Calculated results with some random noise added

monoclinic hafnium oxide, C_O-Lu_Hf associate | approximate HSE06 hybrid DFT | binding energy (positive if they attract) (C_O(+1) + Lu_Hf(-1) → C_O–Lu_Hf(0)) 0.57 eV